A fitted model's guesses for materials that may not exist.

ML-HSE06 + SOC gives the GaAs/GaAsSb (Sb fraction 0.0625) heterojunction on a (001) GaAs substrate (remark: this method failed a lab check) a conduction band offset (GaAs0.9375Sb0.0625 relative to GaAs) of -0.05 eV. ML-r2SCAN+rVV10 predicts that amorphous Si–Mg–O–N (34.5 at.% Si, 4.7 at.% Mg, 34.6 at.% O and 26.1 at.% N) (remark: a learned potential made the glass) has a formation energy E_f of -2.06 eV atom⁻¹.